Values estimated by a neural network for real and hypothetical materials (not simulated directly):

ML-DFT-r2SCAN run on TaRbOBr4 in C2 finished: predicted direct-gap volume deformation potential aV = 0.89 eV
ML-DFT-r2SCAN run on BaSiP2 in I-42d finished: predicted direct-gap volume deformation potential aV = 3.64 eV